# Learned estimates of DFT results

Compound & Functional & Remark & Valence band offset ΔE_v (positive if lower in the second layer) [eV] \\
\hline
K₀.₅Na₀.₅Ta₀.₅Nb₀.₅O₃/SrTiO₃ heterojunction grown on CaHf₀.₂₅Ti₀.₇₅O₃(001) & an ML model of a dielectric-dependent hybrid with spin–orbit coupling & this method failed a lab check & -0.40 \\
β-Ga₀.₇₅Al₁.₂₅O₃/β-Ga₀.₅Al₁.₅O₃ heterojunction grown on β-AlGaO₃(−201) & an ML model of a dielectric-dependent hybrid with spin–orbit coupling & this method failed a lab check & 0.09 \\